Surrogate-model predictions

estimated hybrid DFT (HSE06) run on SiC [P63mc], O migration by the vacancy mechanism, 4H, on Si's site, paired with a vacancy of Si, charge +1 finished: migration barrier = 7.61 eV
estimated hybrid DFT (HSE06) run on B1 magnesium monoxide, Vac_O-Vac_O complex finished: pair binding energy (positive means attraction) for Fermi level at the valence band maximum = -1.38 eV
estimated hybrid DFT (HSE06) run on monoclinic HfO2 [P21/c], Lu on Hf's site next to Mg on Hf's site (remark: shallow levels aren't counted) finished: charge-state transition level (+/0) referenced to the VBM = 0.51 eV
surrogate hybrid DFT (HSE06) run on zinc-blende GaAs [F-43m], Fe on Ga's site next to Y on Ga's site finished: pair binding energy (positive means attraction) for neutral pair from neutral constituents = 0.09 eV
estimated DFT (r2SCAN) run on zinc-blende gallium monophosphide, vacancy-assisted diffusion of substitutional C on P sites, +2 charge state finished: migration barrier = 2.37 eV
ML-estimated DFT (r2SCAN) run on C [Fd-3m], Cl migration by the interstitial mechanism, diamond-cubic, charge 0 finished: migration barrier = 1.87 eV
ML-predicted hybrid DFT (HSE06) run on alpha-aluminum(III) oxide [No. 167], Fe_Al-In_Al complex (remark: shallow levels aren't counted) finished: charge-state transition level (0/−) referenced to the VBM = 4.22 eV
ML-predicted hybrid DFT (HSE06) run on disilicon dinitride oxide [No. 36], Hf_Si-Sn_Si complex (remark: shallow levels aren't counted) finished: charge-state transition level (0/2−) referenced to the VBM = 4.71 eV
ML-predicted hybrid DFT (HSE06) run on ZrSiO4 [I41/amd], Be on Si's site next to Zn on Zr's site (remark: shallow levels aren't counted) finished: charge-state transition level (−/2−) under the CBM = 4.9 eV
surrogate hybrid DFT (HSE06) run on zinc-blende indium monophosphide [No. 216], As_In-Vac_In complex finished: pair binding energy (positive means attraction) for neutral pair from neutral constituents = 1.66 eV
ML-estimated hybrid DFT (HSE06) run on monoclinic gallium sesquioxide, Sc_Ga-Niᵢ complex finished: pair binding energy (positive means attraction) for Fermi level in the middle of the gap = 0.05 eV
ML-predicted DFT (r2SCAN) run on In2O3 [Ia-3], C migration by the interstitial mechanism, bixbyite, charge +2 finished: migration barrier = 1.58 eV
surrogate hybrid DFT (HSE06) run on hexagonal boron nitride, In_B-N_B complex finished: pair binding energy (positive means attraction) for Fermi level at the conduction band minimum = 1.51 eV
estimated hybrid DFT (HSE06) run on alpha-quartz germanium(IV) oxide, Cl_O-P_O complex finished: pair binding energy (positive means attraction) for neutral pair from neutral constituents = 2.92 eV
ML-hybrid DFT (HSE06) run on rhombohedral LaAlO3 [R-3c], Y on La's site next to a vacancy of Al (remark: shallow levels aren't counted) finished: charge-state transition level (+/0) referenced to the VBM = 0.73 eV
surrogate hybrid DFT (HSE06) run on diamond-cubic germanium, In_Ge-O_Ge complex (remark: shallow levels aren't counted) finished: charge-state transition level (0/−) referenced to the VBM = 0.57 eV
ML-predicted hybrid DFT (HSE06) run on monoclinic ZrO2 [P21/c], Ga on Zr's site next to interstitial Zr finished: pair binding energy (positive means attraction) for Ga_Zr⁻ + Zrᵢ²⁺ → (Ga_Zr-Zrᵢ)⁺ = 1.59 eV
estimated hybrid DFT (HSE06) run on 2H-moly disulfide [No. 194], Lu_Mo-N_S complex finished: pair binding energy (positive means attraction) for Lu_Mo⁻ + N_S⁰ + h⁺ → (Lu_Mo-N_S)⁰ = 0.63 eV
estimated hybrid DFT (HSE06) run on cassiterite (tin(IV) oxide), Cu_Sn-Zn_Sn complex (remark: shallow levels aren't counted) finished: charge-state transition level (2−/3−) referenced to the VBM = 2.01 eV
estimated hybrid DFT (HSE06) run on β-trisilicon tetranitride, Hf_Si-Vac_Si complex finished: pair binding energy (positive means attraction) for Fermi level at the conduction band minimum = -0.36 eV
ML-estimated hybrid DFT (HSE06) run on α-quartz silicon(IV) oxide, vacancy-assisted diffusion of substitutional F on O sites, +3 charge state finished: migration barrier = 3.4 eV
ML-predicted hybrid DFT (HSE06) run on zinc-blende ZnS, Be hopping between interstitial positions, +2 charge state finished: migration barrier = 0.92 eV
ML-estimated hybrid DFT (HSE06) run on hafnium zirconate [No. 7], Si_Hf-Oᵢ complex, alloy in an ordered configuration finished: pair binding energy (positive means attraction) for Si_Hf⁰ + Oᵢ²⁺ → (Si_Hf-Oᵢ)²⁺ = 1.25 eV
surrogate hybrid DFT (HSE06) run on InGaZnO4 [P2/m], Ge on Ga's site next to K on In's site, an ordered alloy finished: pair binding energy (positive means attraction) for Ge_Ga⁺ + K_In²⁻ → (Ge_Ga-K_In)⁻ = 0.65 eV